ML estimates for possibly hypothetical materials (not simulated directly):

Crystal; Method; Remark; Modulus of elasticity in tension [GPa]
amorphous Co0.7Fe0.18B0.12; ML-DFT-r2SCAN; "a learned potential made the glass; the modulus is about 15% above a fully relaxed glass's"; 164
amorphous Si37La32Ge31 oxide; ML-r²SCAN+rVV10; a learned potential made the glass; 70
amorphous Mg14Se81S5; ML-r²SCAN+rVV10; a learned potential made the glass; 16.4
amorphous Sn0.85Si0.15O2; ML-r²SCAN+rVV10; a learned potential made the glass; 113
amorphous Ga0.26Zn0.14As0.6; ML-r²SCAN+rVV10; a learned potential made the glass; 54
amorphous Fe0.86Mo0.05B0.09; ML-DFT-r2SCAN; "a learned potential made the glass; the modulus is about 15% above a fully relaxed glass's"; 153
amorphous Al0.44Si0.41Zr0.1B0.05O1.755; ML-r²SCAN+rVV10; a learned potential made the glass; 93
amorphous Ti66Si34 oxide; ML-r²SCAN+rVV10; a learned potential made the glass; 87
amorphous Pt0.53Sn0.47; ML-DFT-r2SCAN; "a learned potential made the glass; the modulus is about 15% above a fully relaxed glass's"; 75
amorphous Nb0.25As0.2Se0.55; ML-r²SCAN+rVV10; a learned potential made the glass; 32.4
amorphous NaZrLaOxNy (Na:Zr:La = 80:14:6, O:N = 85:15); ML-r²SCAN+rVV10; a learned potential made the glass; 44.5
amorphous Si0.76Na0.15Ge0.09O1.775; ML-r²SCAN+rVV10; a learned potential made the glass; 59